Estimated by a model fitted to DFT

[surrogate HSE06] monoclinic zirconium(IV) oxide in P2_1/c, No. 14, Cl_{i}–Ca_{Zr}: binding energy for (Ca_{Zr}–Cl_{i})²⁻ formed from Ca_{Zr}²⁻ + Cl_{i}⁰ (positive means attraction) = 0.6 eV